Estimates for ideal, clean interfaces

ML-estimated r2SCAN+rVV10 gives Ni₃S₂ (01-12) on a HfIr₃ (100) substrate a work of separation per unit area of 3.6 J m-2.
ML-estimated r2SCAN+rVV10 predicts that Rh (111)/B-terminated TaB₂ (0001) (remark: this method has passed no lab check, and failed one on pairs that react) has an interface separation energy of 4.6 J m-2.
ML-estimated r2SCAN+rVV10 predicts that Ni₃Se₂ (10-11) on a MgSiAs₂ (101) substrate (remark: this method failed a lab check: work of separation) has a work of separation per unit area of 0.9 J m-2.
ML-estimated r2SCAN+rVV10 predicts that Mo₅Si₃ (100) on an AgYTe₂ (001) substrate (remark: this method failed a lab check: work of separation) has a work of separation per unit area of 1.7 J m-2.
ML-estimated r2SCAN+rVV10 predicts that Mg (0001) on a MgCu₂ (110) substrate has a work of separation per unit area of 2.1 J m-2.
ML-estimated r2SCAN+rVV10 predicts that K (110) on a CdF₂ (111) substrate (remark: this method failed a lab check: work of separation) has a work of separation per unit area of 1.5 J m-2.
ML-estimated r2SCAN+rVV10 predicts that Ba₂Nb₅O₉ (001) on a FePt (100) substrate has a work of separation per unit area of 2.1 J m-2.
ML-estimated r2SCAN+rVV10 gives V₃Si (100) on a Ti₃B₄ (001) substrate a work of separation per unit area of 3.5 J m-2.
ML-estimated r2SCAN+rVV10 gives LaBi (100) on a Hf₅Ge₃ (10-10) substrate a work of separation per unit area of 2.1 J m-2.
ML-estimated r2SCAN+rVV10 predicts that Ta₅B₆ (010) on a VTc (110) substrate has a work of separation per unit area of 6 J m-2.
ML-estimated r2SCAN+rVV10 gives Ir (110) on a Rb₂P₃ (001) substrate (remark: this method failed a lab check: work of separation) a work of separation per unit area of 0.8 J m-2.
ML-estimated r2SCAN+rVV10 gives LiGa (100) on a Ho (0001) substrate a work of separation per unit area of 2.2 J m-2.